{"compound": "K2CsBO3", "space_group": "Pmmn", "method": "ML-r²SCAN", "effective hole mass [mₑ]": 5}
{"compound": "CaSr2F6", "space_group": "I4/mmm, tetragonal", "system": "F vacancy migration, ion charge: 1, path: the easiest", "method": "ML-r²SCAN+rVV10 on a learned potential's paths", "activation barrier for hopping [eV]": 0.4}